Estimates for ideal, clean interfaces

Fm-3m LuS(100) on Pnma GeS(100); ML-estimated r2SCAN+rVV10 (remark: this method failed a lab check: work of separation); work of separation per unit area: 0.86 J/m2
cubic AgSbF$_{6}$(100) on a cubic RbBr(100) substrate; ML-estimated r2SCAN+rVV10; work of separation per unit area: 0.51 J/m2
Fm-3m NbC(100) on I-42d AgInSe2(101); ML-estimated r2SCAN+rVV10 (remark: this method failed a lab check: work of separation); work of separation per unit area: 0.98 J/m2
BaF2(110) with a RbLaS2(10-14) overlayer; ML-estimated r2SCAN+rVV10; work of separation per unit area: 0.71 J/m2
rhombohedral RbSmS$_{2}$(11$\bar{2}$0) on a cubic RbF(100) substrate; ML-estimated r2SCAN+rVV10; work of separation per unit area: 0.45 J/m2
Pm-3m LaCd(111) on Im-3m Li(110); ML-estimated r2SCAN+rVV10; work of separation per unit area: 1.33 J/m2
Bi(0001) on TaC(001); ML-estimated r2SCAN+rVV10 (remark: this method has passed no lab check, and failed one on pairs that react); interface separation energy: 0.77 J/m2
hexagonal TaB$_{2}$(10$\bar{1}$1) on a cubic ThTe(110) substrate; ML-estimated r2SCAN+rVV10; work of separation per unit area: 2.12 J/m2
V(110) on ε-TaN-type TaN(10$\bar{1}$1); ML-estimated r2SCAN+rVV10 (remark: this method has passed no lab check, and failed one on pairs that react); interface separation energy: 4.63 J/m2
P42/mnm RuO2(110) on P4132 Mo3Al2C(100); ML-estimated r2SCAN+rVV10; work of separation per unit area: 3.6 J/m2
cubic YH$_{2}$(111) on an orthorhombic FeSe$_{2}$(010) substrate; ML-estimated r2SCAN+rVV10 (remark: this method failed a lab check: work of separation); work of separation per unit area: 1.57 J/m2
hexagonal Ti$_{3}$AlC$_{2}$(0001) on an orthorhombic CdP$_{2}$(100) substrate; ML-estimated r2SCAN+rVV10 (remark: this method failed a lab check: work of separation); work of separation per unit area: 2.48 J/m2